Calculated results with some random noise added

{"formula": "rhombohedral LaAlO3", "case": "N_O substitutional defect directly beside a single H interstitial", "xc": "approximate HSE06", "remark": "the host may rearrange around N_O–H_i(+2)", "transition level above valence band (+2/0) [eV]": 0.53}